# Approximate values from a learned model for real and hypothetical materials (not first-principles results)

formula  space group  case  theory  remark  result
Y2MnBBi  R3  B and Y on each other's sites, charge: 0  ML-r2SCAN  -  close anti-site pair energy 5.7 eV
Na4Y4Ga4H3S12F  Fdd2  -  ML-r²SCAN+rVV10  -  enthalpy of formation -1.6 eV atom⁻¹
Fm-3m CdO(100) on Fm-3m Ag(111)  -  -  ML-r²SCAN+rVV10  this method failed a lab check  separation work 1.2 J/m^2
CaCoTiO6  P312  -  ML-r²SCAN+U  -  electron effective mass m* 7 m₀
ScCoGe(001) surface  Pnma  -  ML-r2SCAN  -  workfunction 3.0 eV
tellurium dioxide (100) (paratellurite type)/chromium (110) interface  -  -  ML-r²SCAN+rVV10 with HSE06 band edges  -  E_c − E_F at the interface 1.8 eV
1L-WSSe (S side down) on a platinum ditelluride electrode  -  -  ML-r²SCAN+rVV10 with HSE06 band edges  this method failed a lab check  E_c − E_F at the interface 0.4 eV
MnCo2(101) surface  I4/mmm  -  ML-r2SCAN  -  workfunction 4.0 eV
Zn3WO6  R3  -  ML-r²SCAN+rVV10  -  enthalpy of formation -1.9 eV atom⁻¹
film of tetragonal strontium disulfide (112) on antifluorite sodium telluride (110)  -  -  ML-r²SCAN+rVV10 with HSE06 band edges  -  valence band discontinuity ΔE_v (positive if higher in SrS2) 0.7 eV
Sc36Ag19S45 glass  -  -  ML-r²SCAN with HSE06's shift  a learned potential made the glass; this method failed a lab check  estimated E_g (Tauc) 2.5 eV
film of cubic silver chloride (100) on cubic strontium zirconate (110), lattice match 2  -  -  ML-r²SCAN+rVV10 with HSE06 band edges  -  valence band discontinuity ΔE_v (positive if higher in AgCl) 0.5 eV
CuGa2AsTe2  I-4m2  P on Te's site  ML-HSE06  further charges may be stable  trap level E_t − E_v (0/-1) 0.0 eV
Ga0.5Si0.5O1.07N0.46 in contact with gallium nitride  -  -  ML-r²SCAN with hybrid band edges  a learned potential made the glass; this method failed a lab check  conduction band discontinuity ΔE_c (positive if higher in Ga0.5Si0.5O1.07N0.46) 1.7 eV
LiCuCO3  P21/c  Cr substitutional on Cu (CrCu)  ML-HSE06  further charges may be stable  trap level E_t − E_v (0/-1) 2.7 eV
MnSr2AlBi2H2  P-4m2  -  ML-HSE06  -  estimated band gap 0.6 eV